Output of a DFT surrogate for materials that may not exist (not first-principles results):

[ML-HSE06] (102) monoclinic Bi4O5F2 surface in No. 4, from the bulk band edges: valence band maximum below the vacuum level = 6.07 eV
[ML-r²SCAN with hybrid band edges] amorphous Ta0.7Pr0.3O2.2 on 4H-SiC (remark: a learned potential made the glass; this method failed a lab check; 4f levels left out): conduction band offset (insulator relative to the semiconductor) = 0.36 eV
[ML-r²SCAN+rVV10] film of Cr(110) on Mo2N(100) (remark: this method failed a lab check): interfacial cleavage energy = 3.88 J m⁻²
[ML-r2SCAN] GaMg on amorphous Al2O3 (remark: a learned potential made the glass; this method failed a lab check): effective work function = 3.45 eV
[ML-r2SCAN] triclinic CdZnMg2As2Br2 in No. 2: predicted band gap = 1.70 eV
[ML-r2SCAN] orthorhombic NiZrB4 in No. 44: intraband plasma frequency = 2.96 eV
[ML-r2SCAN] (101) orthorhombic NiScAs surface in No. 62: electron work function = 3.23 eV
[ML-PBEsol] (11-20) trigonal InSc3CN surface in No. 164: electron work function = 3.12 eV
[ML-r2SCAN] triclinic RhCu2HfCsF12 in No. 2: effective mass of electrons = 14.0 m0
[ML-r²SCAN+rVV10] rhombohedral V4AlO8 in No. 160: predicted band gap = 0.13 eV
[ML-r²SCAN+rVV10] C17H16N2O5 in Cc, (201) surface: surface energy per unit area = 0.13 J m⁻²
[an ML model of a dielectric-dependent hybrid + SOC] junction between β-Ga2O3 and β-Al0.5In0.5GaO3 grown on β-Al0.75Ga1.25O3(−201) (remark: this method failed a lab check): barrier height for electrons going from the first layer to the second layer = 0.03 eV
[ML-HSE06 + SOC] junction between In0.625Al0.1875Ga0.1875As and In0.625Ga0.375As0.5P0.5 grown on InP(001) (remark: this method failed a lab check): barrier height for holes going from the first layer to the second layer = 0.08 eV
[ML-r²SCAN+rVV10] film of Fe(110) on Ga-ended Ti2GaC(0001) (remark: this method failed a lab check): interfacial cleavage energy = 3.85 J m⁻²
[ML-r2SCAN] tetragonal PdMoNbTi in No. 99: intraband plasma frequency = 4.40 eV
[ML-r²SCAN+rVV10] V11Co3 in P6322: elastic shear modulus = 86 GPa
[ML-r²SCAN+rVV10] monoclinic C15H12BrN3O in No. 4: effective mass of electrons = 6.9 m0
[ML-r²SCAN+rVV10 and PBEsol+U] rhombohedral AgCr6Ta2Na3S16 in No. 160: high-frequency relative permittivity = 9.2
[ML-r²SCAN+rVV10 with HSE06 band edges] SnSe2(0001) deposited on cubic CdS(100): barrier height for holes going from the film to the substrate = -0.42 eV
[ML-r2SCAN] orthorhombic SnRu4Hf3 in No. 47: intraband plasma frequency = 1.72 eV
[ML-r²SCAN+U] (100) zircon-type gadolinium vanadate surface: valence band maximum below the vacuum level = 7.57 eV
[ML-r2SCAN] (010) monoclinic GaBiRa3S6 surface in No. 14: surface energy per unit area = 0.43 J m⁻²
[ML-r²SCAN+rVV10] triclinic C12H14Cl6N2 in No. 2: hole effective mass = 6.4 m0
[ML-r2SCAN] hexagonal Fe2ScGe in No. 194, neutral vacant scandium site, Sc-rich limit: ΔEf = 2.88 eV
[ML-r2SCAN] orthorhombic ZnGd2BaO5 in No. 62: hole effective mass = 1.33 m0
[ML-r2SCAN] tetragonal Co14MnSc2Y3Si3 in No. 123: average linear thermal expansion coefficient at room temperature = 10.7 ppm/K
[ML-r2SCAN] tetragonal VCu2LiSe4 in No. 111, temperature: 300: r2SCAN-BTE orientationally averaged lattice thermal conductivity at room temperature in the isotopically pure limit = 5.7 W/(m K)
[ML-r2SCAN] cubic SiC4 in No. 224, absolute temperature 300 K: lattice contribution to thermal conductivity in the isotopically pure limit = 3.11 W/(m K)
[ML-r²SCAN+rVV10] Pm-3m CsPbCl3(100) on Fd-3m C(100) (remark: this method failed a lab check): work of separation (WoS) = 0.85 J m⁻²
[ML-r2SCAN] glassy Ti10.9Si10W9.4O69.8 (remark: a learned potential made the glass): DC dielectric constant = 9.7
[ML-r²SCAN with HSE06's shift] glassy Ge24.6Si12.1O43N20.3 (remark: a learned potential made the glass; this method failed a lab check): predicted Tauc-plot optical bandgap = 3.93 eV
[ML-r2SCAN] orthorhombic ZnRhBa in No. 62: r2SCAN plasma frequency = 2.91 eV